ML-r2SCAN+rVV10 gives C15H12N4O (Pn-3m) a volume of 9.88 Å³ per atom.
ML-r2SCAN+U gives FeSrO2 (Pm, no. 6) a mean phonon frequency of 271 cm-1.
ML-HSE06 + spin-orbit coupling predicts that AgBaP (R3, no. 146) has an electron density of states mass of 1.21 m_e.
ML-r2SCAN + spin-orbit coupling predicts that SnTeO (Pmn21) has a conduction spin splitting of 47.7 meV.
ML-r2SCAN+rVV10 gives Ga2Fe5 (C2/c, no. 15) a lead of parallel spins over the best other order of 68 meV per magnetic atom.
ML-r2SCAN gives PtSc3Si3 (C2/m, no. 12) an interband ε2 (1 eV) of 28.5.
ML-r2SCAN predicts that Ba2ZrPbO6 (Fm-3m) has a Debye temperature of 455 K.
ML-r2SCAN gives MgCa12Ba3 (P4/mmm, no. 123) a states at the Fermi level of 1.10 per eV per atom.
ML-r2SCAN gives Ir4Zn9Sc11 (Cmmm, no. 65) a states at the Fermi level of 0.604 per eV per atom.
ML-r2SCAN+rVV10 predicts that CuNaPO4 (Pmm2, no. 25) has a largest atomic moment of 0.68 μB.
ML-r2SCAN + spin-orbit coupling predicts that Tb2Ge2O7 (Fd-3m, no. 227) has a conduction spin splitting coefficient α of 0.0000 eV Å.
ML-r2SCAN gives PbTi3Zr2O12 (P-1, no. 2) a highest polar longitudinal frequency of 824 cm-1.
ML-r2SCAN+rVV10 with HSE06 band edges predicts that KPrTe2(0001) grown on hexagonal BN(0001) (remark: 4f levels left out) has a conduction offset (film less substrate) of 0.61 eV.
ML-r2SCAN+rVV10 predicts that InSb5 (Cmmm, no. 65) has a unscreened plasma energy of free electrons of 7.24 eV.
ML-r2SCAN predicts that Sc2CuAgO4 (P-6m2, no. 187) (300 K) has a lattice thermal diffusivity of 8.7 mm²/s.
ML-r2SCAN gives Zr4GaN2As (C2) a mean interband ε2 from 800 to 2500 nm of 34.8.